# ML estimates for materials that may not exist (not calculations)

When the β-Ga1.75In0.25O3/β-In0.5Al1.5O3 heterojunction, pseudomorphic on β-Al0.5Ga1.5O3(001) is calculated with an ML model of a dielectric-dependent hybrid + spin-orbit coupling (remark: this method failed a lab check), the CBO (β-Al1.5In0.5O3 relative to β-In0.25Ga1.75O3) is 0.96 eV.
When LaZrIn6 (P4/mmm, no. 123) is calculated with ML-r2SCAN meta-GGA, the rigidity modulus is 31.5 GPa.
We ran ML-HSE06 hybrid DFT on Rb8Mo3O12(PO4) (P1, no. 1) and found that its predicted VBM–CBM gap is 2.24 eV.
When NiAl(110) on TiSi-ended Ti5Si3(0001) (Mn5Si3 structure) is calculated with ML-r²SCAN+rVV10 (remark: this method failed a lab check), the separation work is 3.01 J/m^2.
We ran ML-r²SCAN+rVV10 on C9H12N6OS (010) (Fmm2, no. 42) and found that its VBM depth below vacuum is 5.23 eV.
We ran ML-r²SCAN+rVV10 on a (100) slab of gallium monoarsenide (GaAs) (Pnma, no. 62) and found that its VBM depth below vacuum is 5.03 eV.
We ran ML-r2SCAN meta-GGA on amorphous Sb71Mg22La7 oxide (remark: a learned potential made the glass) and found that its predicted band gap including tail states is 2.69 eV.
We ran ML-r2SCAN meta-GGA on the TiTl/a-HfO2 interface, with 7 O/nm² at the interface (remark: a learned potential made the glass) and found that its unrelaxed work of separation is 3.42 J/m^2.